Compound & Symmetry & Functional & Remark & Estimated band gap [eV] \\
\hline
Rb16In16TeSe16S15 & P2 & ML-HSEsol & - & 2.45 \\
Ti5Sn17Sb2O48 & I4mm & ML-HSE06 & - & 1.58 \\
PaHgCF9 & I4/mmm & ML-G0W0 with spin-orbit coupling & - & 6.66 \\
Li3BaHoO4 & Pnma & ML-G0W0 with spin-orbit coupling & 4f levels left out & 5.96 \\
Ca6ZnCd2NiAs4S4 & P-1 & ML-HSE06 & - & 1.13 \\
Ti2V2Rh & I4/mmm & ML-HSE06 & - & 0.00 \\
Sc3BiAsO & P21/m & ML-HSE06 & - & 0.00 \\
C8H4CaO4 & P-1 & ML-HSE06 & - & 4.31 \\
Rb2In2Sb3 & C2/m & ML-HSE06 & - & 0.43 \\
Cu2CdZrSe4 & Pna21 & ML-HSE06 & - & 1.97 \\
KMn2Br8 & P2 & ML-HSE06 & - & 0.04 \\
CrSbS2O2 & P2/c & ML-GW (G0W0@r2SCAN) & - & 1.58 \\